## a-TiMgO$_{x}$ (Ti:Mg = 59:41)
ML-r²SCAN+rVV10 results
remark: a learned potential made the glass
formation energy E$_{f}$: -3.21 eV/atom

## amorphous Al46Ti36La18 oxide
ML-r²SCAN+rVV10 results
remark: a learned potential made the glass
formation energy E$_{f}$: -3.38 eV/atom

## a-Si–C–O–H (36 at.% Si, 36 at.% C, 3 at.% O and 25 at.% H, mass density 2.075 g cm⁻³)
ML-r²SCAN+rVV10 results
remark: a learned potential made the glass
formation energy E$_{f}$: -0.05 eV/atom

## Ti–Y–P metallic glass (72 at.% Ti, 14 at.% Y and 14 at.% P)
ML-r²SCAN results
remark: a learned potential made the glass
formation energy E$_{f}$: -0.29 eV/atom

## amorphous In63Zn27Sn10 oxide
ML-r²SCAN+rVV10 results
remark: a learned potential made the glass
formation energy E$_{f}$: -1.72 eV/atom

## Zr–Co metallic glass (77 at.% Zr and 23 at.% Co)
ML-r²SCAN results
remark: a learned potential made the glass
formation energy E$_{f}$: -0.01 eV/atom

## amorphous Sn55In29Si9Zn7 oxide
ML-r²SCAN+rVV10 results
remark: a learned potential made the glass
formation energy E$_{f}$: -1.86 eV/atom

## a-Ge–Sb–Te (43 at.% Ge, 24 at.% Sb and 33 at.% Te)
ML-r²SCAN+rVV10 results
remark: a learned potential made the glass
formation energy E$_{f}$: 0.10 eV/atom

## a-ScBLiO$_{x}$ (Sc:B:Li = 72:19:9)
ML-r²SCAN+rVV10 results
remark: a learned potential made the glass
formation energy E$_{f}$: -3.48 eV/atom

## glassy HfInLaOx (Hf:In:La = 53:43:4)
ML-r²SCAN+rVV10 results
remark: a learned potential made the glass
formation energy E$_{f}$: -2.96 eV/atom

## Fe–Y–B metallic glass (61 at.% Fe, 24 at.% Y and 15 at.% B)
ML-r²SCAN results
remark: a learned potential made the glass
formation energy E$_{f}$: 0.06 eV/atom

## amorphous K44Si35B21 oxide
ML-r²SCAN+rVV10 results
remark: a learned potential made the glass
formation energy E$_{f}$: -2.63 eV/atom

## a-Zr-Al-Hf-O-N (cation ratio Zr:Al:Hf = 65:21:14, N/(N+O) = 0.37)
ML-r²SCAN+rVV10 results
remark: a learned potential made the glass
formation energy E$_{f}$: -2.80 eV/atom

## a-SiGaZrO$_{x}$ (Si:Ga:Zr = 45:43:12)
ML-r²SCAN+rVV10 results
remark: a learned potential made the glass
formation energy E$_{f}$: -2.62 eV/atom

## a-Si-Sr-La-O-N (cation ratio Si:Sr:La = 48:38:14, N/(N+O) = 0.2)
ML-r²SCAN+rVV10 results
remark: a learned potential made the glass
formation energy E$_{f}$: -2.88 eV/atom

## amorphous Si13S73Se6Ag8
ML-r²SCAN+rVV10 results
remark: a learned potential made the glass
formation energy E$_{f}$: -0.13 eV/atom

## Co–Zr–W metallic glass (80 at.% Co, 15 at.% Zr and 5 at.% W)
ML-r²SCAN results
remark: a learned potential made the glass
formation energy E$_{f}$: 0.04 eV/atom

## amorphous Ca57Sb27B16 oxide
ML-r²SCAN+rVV10 results
remark: a learned potential made the glass
formation energy E$_{f}$: -2.65 eV/atom

## a-Hf-Al-O-N (cation ratio Hf:Al = 52:48, N/(N+O) = 0.22)
ML-r²SCAN+rVV10 results
remark: a learned potential made the glass
formation energy E$_{f}$: -3.02 eV/atom

## a-Ge–Si–Te–S (21 at.% Ge, 3 at.% Si, 23 at.% Te and 53 at.% S)
ML-r²SCAN+rVV10 results
remark: a learned potential made the glass
formation energy E$_{f}$: -0.19 eV/atom

## amorphous Ge29Sb24Si5Te42
ML-r²SCAN+rVV10 results
remark: a learned potential made the glass
formation energy E$_{f}$: 0.07 eV/atom

## a-AlYZrO$_{x}$ (Al:Y:Zr = 37:32:31)
ML-r²SCAN+rVV10 results
remark: a learned potential made the glass
formation energy E$_{f}$: -3.59 eV/atom

## GaSn metallic glass (atomic ratio Ga:Sn = 75:25)
ML-r²SCAN+rVV10 results
remark: a learned potential made the glass
formation energy E$_{f}$: 0.15 eV/atom

## a-Ti–Te–Se (28 at.% Ti, 16 at.% Te and 56 at.% Se)
ML-r²SCAN+rVV10 results
remark: a learned potential made the glass
formation energy E$_{f}$: -0.84 eV/atom

## Ta–Ga–Cu metallic glass (62 at.% Ta, 26 at.% Ga and 12 at.% Cu)
ML-r²SCAN+rVV10 results
remark: a learned potential made the glass
formation energy E$_{f}$: 0.00 eV/atom

## amorphous Si42Li29Y29 oxide
ML-r²SCAN+rVV10 results
remark: a learned potential made the glass
formation energy E$_{f}$: -3.17 eV/atom

## a-InSnHfGeO$_{x}$ (In:Sn:Hf:Ge = 44:34:17:5)
ML-r²SCAN+rVV10 results
remark: a learned potential made the glass
formation energy E$_{f}$: -2.12 eV/atom

## Co–Ni–Ta–B metallic glass (50 at.% Co, 20 at.% Ni, 5 at.% Ta and 25 at.% B)
ML-r²SCAN results
remark: a learned potential made the glass
formation energy E$_{f}$: -0.04 eV/atom

## amorphous B70Ge24Si6 oxide
ML-r²SCAN+rVV10 results
remark: a learned potential made the glass
formation energy E$_{f}$: -2.33 eV/atom

## a-BiZrTeO$_{x}$ (Bi:Zr:Te = 42:32:26)
ML-r²SCAN+rVV10 results
remark: a learned potential made the glass
formation energy E$_{f}$: -2.07 eV/atom

## a-Zr-Hf-Al-O-N (cation ratio Zr:Hf:Al = 41:38:21, N/(N+O) = 0.38)
ML-r²SCAN+rVV10 results
remark: a learned potential made the glass
formation energy E$_{f}$: -2.80 eV/atom

## a-MgCaHfO$_{x}$ (Mg:Ca:Hf = 48:27:25)
ML-r²SCAN+rVV10 results
remark: a learned potential made the glass
formation energy E$_{f}$: -3.22 eV/atom